Machine-learning estimates, not calculations

Q: What does estimated r2SCAN+rVV10 give for the LaMg(111)/CdF<sub>2</sub>(110) interface (remark: this method failed a lab check: work of separation)?
A: The work of separation is 2.6 J/m^2.

Q: What does estimated r2SCAN+rVV10 give for P63/mmc Dy(10-11) on P21/m Pt6Si5(001)?
A: The work of separation is 4.1 J/m^2.